Estimates for ideal, clean interfaces

AlO2H(100) with a LiBr(110) overlayer | ML-estimated r²SCAN+rVV10 | work of separation: 0.24 J/m²
CaAg(001) with a TiN(100) overlayer | ML-estimated r²SCAN+rVV10 | work of separation: 1.13 J/m²
Pm-3m TmIn3(111) on Fd-3m PrPt2(111) | ML-estimated r²SCAN+rVV10 | work of separation: 2.59 J/m²
Cd(0001)/B-terminated TiB2(0001) | ML-estimated r²SCAN+rVV10 (remark: this method has passed no lab check, and failed one on pairs that react) | work of separation: 2.11 J/m²
NbPd3(101) with a TiW(100) [bcc (100)] overlayer | ML-estimated r²SCAN+rVV10 | work of separation: 4.63 J/m²
TaNi3(001) with a Pd(110) overlayer | ML-estimated r²SCAN+rVV10 | work of separation: 3.88 J/m²
Ce(111)/TiB(101) | ML-estimated r²SCAN+rVV10 (remark: this method has passed no lab check, and failed one on pairs that react) | work of separation: 3.5 J/m²
Cmcm VB(010) on I4/mcm Mo5Si3(100) | ML-estimated r²SCAN+rVV10 | work of separation: 4.8 J/m²